ML-r2SCAN+rVV10 predicts that BaCaSe₂ (barium calcium selenide) (P6₃/mmc, no. 194) has a vibrational free energy (600 K) of -199 meV/atom.
ML-r2SCAN+rVV10 gives K₂RbCd₄In₃Cu₂S₁₂ (P-1, no. 2) a vibrational free energy (600 K) of -177 meV/atom.